Machine-learning estimates, not calculations

With estimated HSE, we obtain for F on As's site next to Sn on Ga's site in zinc-blende GaAs [F-43m] a binding energy (positive if they attract) (between neutral defects) of 0.98 eV.
Calculations on a pair made of gallium substituting for titanium and indium substituting for titanium (Ga_Ti–In_Ti) in anatase (titanium dioxide) with ML-HSE yield a binding energy (positive if they attract) (Fermi level at the host's own trapped hole's level) of 0.47 eV.
Calculations on a pair made of chlorine substituting for carbon and nitrogen substituting for carbon (Cl_C–N_C) in 3C-silicon carbide [F-43m, #216] with ML-predicted HSE yield a binding energy (positive if they attract) (Cl_C(+1) + N_C(+1) → Cl_C–N_C(+2)) of -0.22 eV.
With surrogate HSE, we obtain for a pair made of the chromium interstitial and the sodium interstitial (Cr_i–Na_i) in monoclinic hafnium oxide [P21/c, #14] a binding energy (positive if they attract) (Fermi level at mid-gap) of -0.09 eV.
Calculations on a pair made of potassium substituting for silicon and the hydrogen interstitial (K_Si–H_i) in β-silicon nitride with surrogate HSE yield a binding energy (positive if they attract) (Fermi level at the valence band's top) of 0.7 eV.
Calculations on a pair made of bismuth substituting for silicon and scandium substituting for germanium (Bi_Si–Sc_Ge) in zinc-blende Si0.5Ge0.5 [F-43m, #216] (alloy in an ordered configuration) with ML-HSE yield a binding energy (positive if they attract) (Fermi level at mid-gap) of 0.69 eV.
With ML-predicted HSE, we obtain for a pair made of a substitutional sulfur impurity and the chromium interstitial (S_Ge–Cr_i) in diamond-cubic germanium [Fd-3m, #227] a binding energy (positive if they attract) (between neutral defects) of 1.39 eV.
With ML-estimated HSE, we obtain for a pair made of sodium substituting for aluminum and the hydrogen interstitial (Na_Al–H_i) in w-aluminum nitride a binding energy (positive if they attract) (Fermi level at the valence band's top) of 0.92 eV.